Machine-learning estimates (not calculations):

Calculations on monoclinic Ti3Cd2Fe3Bi6 (C2) with ML-r²SCAN yield a plasma energy of 1.9 eV.